Estimates, from a fitted model

Table. ML-estimated average volume per atom [Å³ per atom].
As2 K1 Lu1 Ni1 O8 = 14.08
F9 Fe2 H5 N2 O3 = 10.94
Co1 Ga3 K3 La1 O9 = 15.65
Ba3 F6 Mo1 O3 = 16.21
Ag4 C3 F3 Na1 O4 = 13.72
F7 Sr1 Ta1 = 13.51
I1 La1 S1 = 32.1
orthorhombic H1 Ti2 (C222, No. 21) = 12.32
Cl2 H6 N4 Ni1 Rb6 = 20.5
Ca2 Cl1 F7 Zn2 = 14.19
Ag1 As1 Rb2 = 32.9
Mn2Nb0.99Ta0.01 = 13.60
VCuHBaO5 = 12.75
H2 Mo1 O6 Zr1 = 12.29
F15 Mn1 Na5 Ti2 = 13.10
GdH4C6N2O7 = 11.31